Neural-network predictions for possibly hypothetical materials (not simulated directly)

- P42/mnm MgSb2O6(100) on P42/mnm FeGa3(001): ML-r2SCAN+rVV10 with HSE06 band edges valence-band offset (MgSb₂O₆ minus FeGa₃) -2.86 eV
- glassy Si₀.₇₂Zr₀.₂₈O₂: ML-r2SCAN+rVV10 (remark: a learned potential made the glass) modulus of elasticity in tension 69 GPa
- TmHS (P6̄m2), Tm-on-S antisite defect: ML-HSE06 (remark: further charges may be stable; 4f levels left out) (+/0) CTL above the VBM 2.09 eV
- amorphous Si55La29B16 oxide: ML-r2SCAN+rVV10 (remark: a learned potential made the glass) mass density ρm 3.68 g/cm^3